Rough figures, taken from calculations and perturbed at random

At the approximate DFT-HSE06 level, the (B_Si + Cl_C) complex in 4H-silicon carbide shows a transition level above valence band (0/-1) of 3.3 eV.
According to approximate DFT-HSE06, Mg on Si's site next to interstitial H in α-quartz SiO2 (P3221) (remark: Mg_Si–H_i(-3) is lower with its parts further apart; the host may rearrange around Mg_Si–H_i(-3); Mg_Si–H_i(-3) may not be converged) has a transition level above valence band (-1/-3) of 7.69 eV.
According to approximate DFT-HSE06, the (C_Ge + Vac_Ge) complex in diamond-cubic germanium has a transition level above valence band (-2/-3) of 0.86 eV.
According to approximate DFT-HSE06, the (Ca_Hf + Vac_O) complex in m-hafnium oxide has a transition level above valence band (0/-1) of 4.17 eV.